Calculated results with some random noise added

We ran approximate HSE06 on C on O's site next to Zr on Hf's site in HfO2 (Pca21) (remark: C_O–Zr_Hf(+6) has rearranged away from the named sites; the host may rearrange around C_O–Zr_Hf(+6); C_O–Zr_Hf(+6) may not be converged; the host may rearrange around C_O(+6); C_O(+6) may not be converged) and found that its pairing energy (Fermi level at the host's own trapped hole's level, positive means attraction) is 0.11 eV.